Estimates, from a fitted model

Columns: ML-estimated fundamental gap [electron volts]; ML-estimated thermal conductivity [W m⁻¹ K⁻¹]
thallium niobium sulfide (Tl₃NbS₄), 2.19 0.447
Sn0.98Tl0.02S2, 2.17 3.82
Cs3Ba2Fe5F22, 3.57 1.42
barium gallium silver selenide (Ba₄Ga₅AgSe₁₂), 2.13 0.62
Cd₄Te₃S, 1.47 2.04
Ga₀.₉₇B₀.₀₃N, 3.38 47.9
OsPSi, 1.12 15.3
Mg₃As₁.₈Sb₀.₂, 1.55 2.24